## hexagonal Ba2O3 in P63/mmc, O vacancy migration, ion charge: 3, path: the easiest
ML-HSE06 on a learned potential's paths results
E_m: 0.79 eV

## monoclinic Ba5P8 in C2/m, Ba vacancy migration, ion charge: 2, path: the easiest
ML-HSE06 on a learned potential's paths results
E_m: 1.26 eV

## Ga2CrN2 in I4/mmm, N migration by the vacancy mechanism, path: the easiest
ML-r2SCAN on a learned potential's paths results
E_m: 1.62 eV

## tetragonal AlGa3N4 in I-42m, Al_i diffusion, ion charge: 3, path: the easiest
ML-r2SCAN on a learned potential's paths results
E_m: 1.96 eV

## alpha-AlC2Ti3, Ti vacancy migration, path: the easiest
ML-r2SCAN on a learned potential's paths results
E_m: 3.45 eV

## rhombohedral Ca2Hf7O16 in R-3, Ca vacancy migration, ion charge: 2, path: the easiest
ML-HSE06 on a learned potential's paths results
E_m: 1.30 eV

## hexagonal AsAuNa in P63/mmc, As_i diffusion, path: the easiest
ML-r2SCAN+rVV10 on a learned potential's paths results
E_m: 0.33 eV

## tetragonal CaO3Ti in P4mm, O vacancy migration, ion charge: -2, path: the easiest
ML-r2SCAN on a learned potential's paths results
E_m: 0.43 eV

## tetragonal Cu2MgMn2 in P4/mbm, Cu_i diffusion, path: the easiest
ML-r2SCAN on a learned potential's paths results
E_m: 0.22 eV

## trigonal H2O6P2U in P-3m1, U vacancy migration, ion charge: 2, path: the easiest
ML-HSE06 on a learned potential's paths results
E_m: 2.67 eV

## orthorhombic Al3Si in Cmcm, Al_i diffusion, path: the easiest
ML-r2SCAN on a learned potential's paths results
E_m: 0.24 eV

## monoclinic FeO4Ta in P2/c, O vacancy migration, ion charge: -2, path: the easiest
ML-HSE06 on a learned potential's paths results
E_m: 1.26 eV

## cubic CdS8Zn7 in F-43m, Zn vacancy migration, ion charge: 2, path: the easiest
ML-r2SCAN on a learned potential's paths results
E_m: 1.27 eV

## orthorhombic Fe2Pt6V in Fmmm, Fe vacancy migration, path: the easiest
ML-r2SCAN on a learned potential's paths results
E_m: 1.40 eV

## tetragonal Ga2LaO6Y in I-4, La_i diffusion, ion charge: 2, path: the easiest
ML-HSE06 on a learned potential's paths results
E_m: 0.90 eV

## cubic AlN in F-43m, N vacancy migration, ion charge: -3, path: the easiest
ML-r2SCAN on a learned potential's paths results
E_m: 3.19 eV

## orthorhombic F2Nb5 in Ibam, Nb vacancy migration, path: the easiest
ML-r2SCAN on a learned potential's paths results
E_m: 1.13 eV

## hexagonal O2V in P6/mmm, O_i diffusion, path: the easiest
ML-r2SCAN on a learned potential's paths results
E_m: 0.41 eV

## monoclinic NbO9SbSr4 in C2/m, Sr vacancy migration, ion charge: 2, path: the easiest
ML-r2SCAN on a learned potential's paths results
E_m: 1.42 eV

## monoclinic CoLi2Na2O6Te in C2, Na vacancy migration, ion charge: 2, path: the easiest
ML-r2SCAN+U on a learned potential's paths results
E_m: 0.54 eV

## GeNbSe in P4/nmm, Se migration by the interstitial mechanism, path: the easiest
ML-r2SCAN on a learned potential's paths results
E_m: 0.45 eV

## LaBi3O6 in Cm, Bi migration by the vacancy mechanism, charge: 3, path: the easiest
ML-HSE06 on a learned potential's paths results
E_m: 1.34 eV

## rhombohedral BiKLi6O6 in R-3m, O vacancy migration, ion charge: -2, path: the easiest
ML-HSE06 on a learned potential's paths results
E_m: 1.11 eV

## tetragonal GePd8 in I4/mmm, Pd vacancy migration, path: the easiest
ML-r2SCAN+rVV10 on a learned potential's paths results
E_m: 0.77 eV

## monoclinic InOS2SbSr in P21/m, In vacancy migration, ion charge: 1, path: the easiest
ML-HSE06 on a learned potential's paths results
E_m: 0.86 eV

## Ba2ZrTe4 in I4/mmm, Te migration by the vacancy mechanism, charge: -2, path: the easiest
ML-HSE06 on a learned potential's paths results
E_m: 0.66 eV

## Sr2NiMoO6 in Fm-3m, O migration by the interstitial mechanism, path: the easiest
ML-r2SCAN+U on a learned potential's paths results
E_m: 1.01 eV

## monoclinic ClDyO4W in C2/m, Cl vacancy migration, ion charge: -1, path: the easiest
ML-HSE06 on a learned potential's paths results
E_m: 1.10 eV

## monoclinic BaCa4P12Sr2Zn2 in P2/m, P vacancy migration, path: the easiest
ML-r2SCAN on a learned potential's paths results
E_m: 1.07 eV

## Zr2Te5 in Cmcm, Te migration by the vacancy mechanism, path: the easiest
ML-r2SCAN+rVV10 on a learned potential's paths results
E_m: 0.94 eV

## orthorhombic LaLuO3, O vacancy migration, ion charge: -2, path: the easiest
ML-HSE06 on a learned potential's paths results
E_m: 0.48 eV

## monoclinic Ba6O14Sn3Ti in Cc, O vacancy migration, ion charge: -2, path: the easiest
ML-r2SCAN on a learned potential's paths results
E_m: 0.58 eV